All values below are estimates from a machine-learned model of what the named method would give, not calculations or measurements. Some random noise has been added.

In the case of β-Ga2O3 containing the Cu_i defect and the Ti_i defect as nearest neighbours (remark: all defects neutral), the defect-defect binding energy from ML-HSE06 is -0.8 eV.
System: the Ga(010)-on-FeSi-type CoSi(001) interface carrying 1.1e15 Cl atoms per square centimetre (remark: not checked against measurements); functional: ML-r2SCAN; relaxed film-substrate work of separation: 0.5 J/m².
Method: ML-HSE06; property: pair stabilization energy (energy saved by combining two neutral defects into a neutral complex); structure: the 1NN complex of a single Co adatom with Bi at a site normally held by Mo in monolayer MoS2; value: 3.7 eV.
According to ML-r2SCAN, the segregation energy per dopant atom for amorphous Al2Mg2O5 on Si(001) with the As-on-Si substitution at the interface (remark: an idealized interface; a learned potential made the glass) equals -0.5 eV.
For a system consisting of substitutional Br on the Si site and one P atom in place of a host Si atom in adjacent positions in the SiGe, ordered as zinc blende (the real alloy is random) lattice (remark: all defects neutral), the ML-HSE06 pair binding energy is about 0.98 eV.
